According to ML-r2SCAN meta-GGA, (Al,Hg)O_x-inserted amorphous SiO2/HfO2 (inserted cations: 50% Al, 50% Hg) (remark: a learned potential made the glass; this method failed a lab check; the HfO2 is largely crystalline) has a V_th shift of -0.457 V.